Throughout this document, values are a machine-learned model's estimates of what the named functional would produce, not calculations or measurements. Some random noise has been added.

The short answer is that the estimated r2SCAN+rVV10 relaxed interfacial work of separation for the interface between Au(111) and MoN-terminated MoN(11-20) containing titanium impurities at 3.6e14 cm⁻² (remark: this method has passed no lab check, and failed one on pairs that react) is 2.80 J/m2.
Estimated DFT (r2SCAN) puts the relaxed work of separation (impurity left on the energetically preferred surface) for a layer of Ag(001) on a substrate of PtCoO2(01-12) with a sheet density of 1.0e15 chromium atoms per cm² sandwiched between them (remark: not checked against measurements) at about 1.9 J/m2.
Modelling a film of Bi(0001) on Ti-terminated TiB2(0001) with 1.43 ML of chlorine at the interface (remark: not checked against measurements) with estimated DFT (r2SCAN), one finds that the relaxed work of adhesion is 0.02 J/m2.
Estimated r2SCAN+rVV10 | the Pb(111)/B-terminated VB2(0001) boundary decorated with hydrogen at a dose of 1.0e15 cm^-2 (remark: this method has passed no lab check, and failed one on pairs that react) | work of adhesion (energy per area to part the interface into relaxed surfaces, leaving the impurity where the energy is lower) | about 0.7 J/m2
According to estimated DFT (r2SCAN), the relaxed separation work (lower of the values for leaving the impurity on the film or on the substrate) for Pt(111) deposited over 14.4 atoms/nm² of oxygen on rutile-type TiO2(110) (remark: not checked against measurements) equals 0.15 J/m2.
What does estimated DFT (r2SCAN) give for the relaxed separation work of Ir(111) deposited over 8.4 fluorine atoms per square nanometre on Ni2B(101) (remark: not checked against measurements)? about 0.9 J/m2.
The predicted relaxed interfacial work of separation for a layer of Mg(0001) on a substrate of Sc2O3(110) with fluorine at a coverage of 1.07 ML sandwiched between them (remark: not checked against measurements), using estimated DFT (r2SCAN), is 1.3 J/m2.
According to estimated r2SCAN+rVV10, the work of separation (relaxed, with the impurity staying on whichever surface gives the lower energy) for K(110) in contact with Hf-terminated HfB2(0001) across an interface containing 1.4e15 atoms/cm² of silicon (remark: this method has passed no lab check, and failed one on pairs that react) equals 0.95 J/m2.
